Estimates for ideal, clean interfaces

{"compound": "Ti(0001) on TiO2(101) (anatase structure)", "method": "surrogate r2SCAN+rVV10", "remark": "this method failed a lab check: a work of adhesion's change between two substrates", "work of separation [J/m²]": 3.3}
{"compound": "NbGe2(0001) (P6222)/Bi3Se4(0001) (R-3m)", "method": "surrogate r2SCAN+rVV10", "work of separation [J/m²]": 1.3}
{"compound": "C2/m NbAs2(20-1) on I4/mcm CuAl2(110)", "method": "surrogate r2SCAN+rVV10", "work of separation [J/m²]": 2}
{"compound": "PtSn(10-11) (P63/mmc)/Ni5Ge3(110) (C2)", "method": "surrogate r2SCAN+rVV10", "work of separation [J/m²]": 2.6}
{"compound": "TiSi2(111) (Fddd)/AgAlTe2(110) (I-42d)", "method": "surrogate r2SCAN+rVV10", "remark": "this method failed a lab check: work of separation", "work of separation [J/m²]": 0.7}
{"compound": "C2/m MgV2O6(001) on Fdd2 PdF4(100)", "method": "surrogate r2SCAN+rVV10", "work of separation [J/m²]": 0.7}
{"compound": "CoAl(110) (Pm-3m)/TmIn3(110) (Pm-3m)", "method": "surrogate r2SCAN+rVV10", "work of separation [J/m²]": 2.4}
{"compound": "AcH2(110) (Fm-3m)/Ba2ZnAs2(110) (Ibam)", "method": "surrogate r2SCAN+rVV10", "remark": "this method failed a lab check: work of separation", "work of separation [J/m²]": 0.9}
{"compound": "Hf5Ge3(10-10) (P63/mcm)/InPO4(001) (Cmcm)", "method": "surrogate r2SCAN+rVV10", "remark": "this method failed a lab check: work of separation", "work of separation [J/m²]": 3.1}
{"compound": "InPO4(011) (Cmcm)/ZnAl2Se4(100) (I-4)", "method": "surrogate r2SCAN+rVV10", "work of separation [J/m²]": 1.4}
{"compound": "Fm-3m KI(110) on F-43m BN(110)", "method": "surrogate r2SCAN+rVV10", "work of separation [J/m²]": 0.3}
{"compound": "PdSe2(001) (Pbca)/KSnAs(10-10) (P63mc)", "method": "surrogate r2SCAN+rVV10", "work of separation [J/m²]": 0.7}
{"compound": "Bi3Se4(0001) (R-3m)/ZrS3(001) (P21/m)", "method": "surrogate r2SCAN+rVV10", "remark": "this method failed a lab check: work of separation", "work of separation [J/m²]": 0.3}
{"compound": "RuO2(100) (P42/mnm)/ScB2(0001) (P6/mmm)", "method": "surrogate r2SCAN+rVV10", "work of separation [J/m²]": 5.8}
{"compound": "Pb(001) on HfSiO4(100) (zircon structure)", "method": "surrogate r2SCAN+rVV10", "remark": "this method failed a lab check: a work of adhesion's change between two substrates", "work of separation [J/m²]": 0.4}
{"compound": "ZrGe(110) (Pnma)/PtSb(10-10) (P63/mmc)", "method": "surrogate r2SCAN+rVV10", "work of separation [J/m²]": 1.9}
{"compound": "HfSe3(001) (P21/m)/NaMgF3(001) (Pnma)", "method": "surrogate r2SCAN+rVV10", "work of separation [J/m²]": 0.2}
{"compound": "Fm-3m PtIn2(110) on Pm-3m KTaO3(110)", "method": "surrogate r2SCAN+rVV10", "remark": "this method failed a lab check: work of separation", "work of separation [J/m²]": 0.8}
{"compound": "RhSi(100) (P213)/Nb3S4(11-20) (P63/m)", "method": "surrogate r2SCAN+rVV10", "work of separation [J/m²]": 1.2}
{"compound": "Pm-3m NdZn(111) on Cmcm Zr3AlN(010)", "method": "surrogate r2SCAN+rVV10", "work of separation [J/m²]": 3}
{"compound": "TaN(100) (Fm-3m)/Ti5Se4(110) (I4/m)", "method": "surrogate r2SCAN+rVV10", "work of separation [J/m²]": 1.2}
{"compound": "PbF2(110) (Fm-3m)/InGaAs2(100) (P-4m2) [zincblende (110)]", "method": "surrogate r2SCAN+rVV10", "work of separation [J/m²]": 0.8}
{"compound": "LiNbO3(11-20) (R3c)/CaMg2Bi2(10-11) (P-3m1)", "method": "surrogate r2SCAN+rVV10", "work of separation [J/m²]": 1}
{"compound": "Pt2Si(101) (I4/mmm)/Ru2Si(001) (Pnma)", "method": "surrogate r2SCAN+rVV10", "work of separation [J/m²]": 3}
{"compound": "Al(111) (Fm-3m)/Sr3P2O8(01-12) (R-3m)", "method": "surrogate r2SCAN+rVV10", "remark": "this method failed a lab check: work of separation", "work of separation [J/m²]": 0.8}
{"compound": "Pd(111)/Zr-terminated CaZrO3(010) (orthorhombic perovskite structure) interface", "method": "surrogate r2SCAN+rVV10", "remark": "this method failed a lab check: a work of adhesion's change between two substrates", "work of separation [J/m²]": 1.5}
{"compound": "Fm-3m SnF3(100) on P21 Te2O5(001)", "method": "surrogate r2SCAN+rVV10", "work of separation [J/m²]": 0.5}
{"compound": "C(0001) (P63/mmc)/ZrRh3(110) (Pm-3m)", "method": "surrogate r2SCAN+rVV10", "work of separation [J/m²]": 1.3}
{"compound": "ZrB2(10-11) (P6/mmm)/TaB2(0001) (P6/mmm)", "method": "surrogate r2SCAN+rVV10", "work of separation [J/m²]": 4.5}
{"compound": "Fddd TiSi2(001) on Fdd2 PtF4(010)", "method": "surrogate r2SCAN+rVV10", "remark": "this method failed a lab check: work of separation", "work of separation [J/m²]": 4.2}
{"compound": "TaN(10-10) (P-62m)/Ti2O3(0001) (R-3c)", "method": "surrogate r2SCAN+rVV10", "work of separation [J/m²]": 3.5}
{"compound": "Ni5Ge3(110) (C2)/InN(11-20) (P63mc)", "method": "surrogate r2SCAN+rVV10", "remark": "this method failed a lab check: work of separation", "work of separation [J/m²]": 2.4}